Neural-network predictions for materials that may not exist.

| Formula | Symmetry | Functional | Remark | Top optical phonon [cm⁻¹] |
|---|---|---|---|---|
| MgTa2Ni4 intermetallic | P3m1 | ML-r2SCAN | without LO-TO splitting | 332 |
| Y2Mn3Zn9Cu2O17 | C2/m | ML-r²SCAN+U+rVV10 | without LO-TO splitting | 630 |
| Ti2Tc2C3 | C2/m | ML-r2SCAN | without LO-TO splitting | 756 |
| C2H4LiO5P | P2_1/c | ML-r²SCAN+rVV10 | without LO-TO splitting | 3516 |
| LiCe2Os3 intermetallic | C2/m | ML-r2SCAN | without LO-TO splitting | 321 |
| Ge2Mo2Se5S5 | P2_1/c | ML-r²SCAN+rVV10 | without LO-TO splitting | 470 |
| BaFe3(CO3)4 | R3 | ML-r²SCAN+U | without LO-TO splitting | 1499 |
| Al2SiO5 | Cc | ML-HSE06 | without LO-TO splitting | 1028 |
| Tl3VO4 (thallium vanadium oxide) | P6_3 | ML-r2SCAN | without LO-TO splitting | 840 |
| BaAgTiSbO6 | F-43m | ML-HSE06 | without LO-TO splitting | 808 |
| Rb2CaMnF6 | Fm-3m | ML-r²SCAN+U | without LO-TO splitting | 478 |
| Cd2GePbBr4O11 | P2_1 | ML-r²SCAN+rVV10 | without LO-TO splitting | 816 |
| Mg2BeAl2NiTe7 | C2 | ML-r²SCANh | without LO-TO splitting | 407 |
| Sr6CuTePO20 | P4mm | ML-r2SCAN | without LO-TO splitting | 1058 |
| Ca3SnO5 (calcium tin oxide) | I4/mcm | ML-r2SCAN | without LO-TO splitting | 745 |
| Lu2SnS (lutetium tin sulfide) | I-42d | ML-r²SCAN+rVV10 | without LO-TO splitting | 275 |
| Gd4Ga4O11F2 | C2/c | ML-r2SCAN | without LO-TO splitting | 753 |
| YWN3 (yttrium tungsten nitride) | R3c | ML-r2SCAN | without LO-TO splitting | 972 |
| CaGdCuSeS2 | P222_1 | ML-r²SCANh | without LO-TO splitting | 301 |
| CaVO2 (calcium vanadium oxide) | R-3m | ML-r2SCAN | without LO-TO splitting | 501 |
| CaTi2SnO6 (calcium titanium tin oxide) | R3 | ML-r2SCAN | without LO-TO splitting | 733 |
| Ca2AlGeN | P21/m | ML-r2SCAN | without LO-TO splitting | 722 |
| CaNiSn3C (calcium nickel tin carbide) | Pmmm | ML-r2SCAN | without LO-TO splitting | 857 |
| Zr5In3 | P63/mcm | ML-r2SCAN | without LO-TO splitting | 225 |
| LiCuO2 | I41/a | ML-r2SCAN | without LO-TO splitting | 648 |
| Rb8Sr8BiV7O32 | P1 | ML-r2SCAN | without LO-TO splitting | 898 |
| ZrRh3Au2 | P-3m1 | ML-r2SCAN | without LO-TO splitting | 223 |
| BaHo2O4 (barium holmium oxide) | P-1 | ML-r²SCAN+U | without LO-TO splitting | 602 |
| TlSbTe2 | R-3m | ML-r²SCAN+rVV10 | without LO-TO splitting | 133 |
| Th3Mg3Ni4Sb6 (thorium magnesium nickel antimonide) | P2_1/c | ML-r2SCAN | without LO-TO splitting | 264 |
| Sr2ThAl8S16 (strontium thorium aluminum sulfide) | Pmn2_1 | ML-r2SCAN | without LO-TO splitting | 546 |
| BiInF6 (bismuth indium fluoride) | R-3 | ML-r2SCAN | without LO-TO splitting | 544 |